# Neural-network predictions for possibly hypothetical materials (not simulated directly)

1. TlIBr$_{2}$O$_{9}$ (P2, no. 3): ML-r2SCAN splitting of the top two valence bands 0.003 eV